A B-for-Ge substitution in Al2GeS4 (space group P-1) was studied in ML-DD-RSH-CAM (remark: further charges may be stable), where its transition level above valence band (0/-1) equals 1.39 eV.
GaN(000-1) contacted by Zr2Pd was studied in ML-r²SCAN, where its interface energy equals -0.72 J/m².
The (121) surface of Zn3P2O6 (space group Pbam) was studied in ML-r²SCAN, where its ionization potential equals 6.24 eV.
The (01-11) surface of Lu2O2(CN2) (space group P-3m1) was studied in ML-r²SCAN, where its surface energy equals 0.82 J/m².
c-BN(001) contacted by PdSb2 was studied in ML-r2SCAN with HSE06 band edges (remark: this method failed a lab check), where its electron barrier equals 3.15 eV.
Within ML-r2SCAN+rVV10, C20H18Cl4N8In2 (space group P-1) is found to have a hole mass of 6.4 m_e.
An Au-for-Be substitution in Be2HfO4 (space group C2/m) was studied in ML-r2SCAN with HSE06 band edges (remark: further charges may be stable), where its transition level above valence band (0/-1) equals 2.80 eV.
Within ML-r2SCAN with HSE06 band edges, β-Ga2O3(001) contacted by CaAg (remark: this method failed a lab check) is found to have an electron barrier of -0.05 eV.
Within ML-HSE06, a Se-for-Th substitution in ThSn6Ru4Te6 (space group R-3) (remark: further charges may be stable) is found to have a transition level above valence band (+1/0) of 0.16 eV.
glassy Sb24S7Te63Se6 was studied in ML-r2SCAN with HSE06's shift (remark: a learned potential made the glass; this method failed a lab check), where its estimated Tauc gap equals 0.59 eV.
Tb6Cu4Bi2Se3S9 (space group P1) (calculated at 300 K) was studied in ML-r²SCAN, where its isotopically pure lattice thermal conductivity equals 1.26 W/(m K).
Within ML-r2SCAN+rVV10, SnI2O6F2 (space group P2_1) (remark: without LO-TO splitting) is found to have a top optical phonon of 841 cm⁻¹.